# Machine-learning estimates for possibly hypothetical materials (not calculations)

## monoclinic Y2ZrSiF14 (space group P21/c, monoclinic)
ML-r²SCAN results
elastic constant (C12): 45 GPa

## cubic Sr2PdHfO6 (space group Fm-3m, cubic)
ML-r²SCAN results
elastic constant (C12): 83 GPa

## tetragonal Ca2PdAl8 (space group P4/mmm, tetragonal)
ML-r²SCAN results
elastic constant (C12): 28 GPa

## orthorhombic La2PtGe3 (space group Pmm2, orthorhombic)
ML-r²SCAN results
elastic constant (C12): 59 GPa

## monoclinic MgAl9InGa2Sn (space group Pm, monoclinic)
ML-r²SCAN results
elastic constant (C12): 51 GPa

## Mg2OS (space group I-42d)
ML-r2SCAN+rVV10 and r2SCAN results
elastic constant (C12): 74 GPa

## orthorhombic BiMn3O2(SeO3)2Br (space group Pmmn, orthorhombic)
ML-r2SCAN+rVV10 results
elastic constant (C12): 53 GPa

## rhombohedral Y2CuRu3 (space group R-3m, rhombohedral)
ML-r²SCAN results
elastic constant (C12): 146 GPa

## rhombohedral Ti2Rh2In3 (space group R-3m, rhombohedral)
ML-r²SCAN results
elastic constant (C12): 104 GPa

## tetragonal ordered BeSn0.5Si0.5As2 (space group I-42m, tetragonal)
ML-r²SCAN results
elastic constant (C12): 50 GPa

## tetragonal V2CoPt (space group P4/mmm, tetragonal)
ML-r²SCAN results
elastic constant (C12): 161 GPa

## SrPt9Si4 (space group I4/mcm)
ML-r²SCAN results
elastic constant (C12): 170 GPa

## orthorhombic Y2Cr (space group Cmcm, orthorhombic)
ML-r²SCAN results
elastic constant (C12): 28 GPa

## Ba3LaRh2O9 (space group P-3m1)
ML-r²SCAN results
elastic constant (C12): 97 GPa

## orthorhombic AgHgIn2Te4 (space group Fmm2, orthorhombic)
ML-r2SCAN+rVV10 results
elastic constant (C12): 28 GPa

## Al14CrPd18Pt22 (space group C2/m)
ML-r²SCAN results
elastic constant (C12): 171 GPa

## orthorhombic Sr2GaAlTe5 (space group Cmc21, orthorhombic)
ML-r²SCAN results
elastic constant (C12): 22 GPa

## monoclinic CuMgV4O12 (space group C2, monoclinic)
ML-r2SCAN+U and HSE06 results
elastic constant (C12): 50 GPa

## tetragonal V2GaC (space group I41md, tetragonal)
ML-r²SCAN results
elastic constant (C12): 89 GPa

## orthorhombic EuMn2Ge3PtO14 (space group Cmce, orthorhombic)
ML-r²SCAN results
elastic constant (C12): 81 GPa

## triclinic MgSO4·4H2O (space group P1, triclinic)
ML-r2SCAN+rVV10 results
elastic constant (C12): 27 GPa

## Mg2Sb2O5(OH)4 (space group P63/m)
ML-r2SCAN+rVV10 results
elastic constant (C12): 50 GPa

## tetragonal KLiSe (space group P4/nmm, tetragonal)
ML-r2SCAN+rVV10 results
elastic constant (C12): 14 GPa

## monoclinic ScAl3Ga3Fe3Pt12 (space group Cm, monoclinic)
ML-r²SCAN results
elastic constant (C12): 153 GPa